Surrogate-model predictions

crystal & theory & remark & result \\
\hline
F$\bar{4}$3m ZnS(110) grown on Ibam SiS$_2$(110) & estimated r2SCAN+rVV10 & - & separation work 0.17 J/m² \\
Sr-terminated orthorhombic perovskite-structured SrHfO$_3$(101)–Ca(001) interface & estimated r2SCAN+rVV10 & this method failed a lab check: a work of adhesion's change between two substrates & ideal work of separation (W$_{sep}$) 0.66 J/m² \\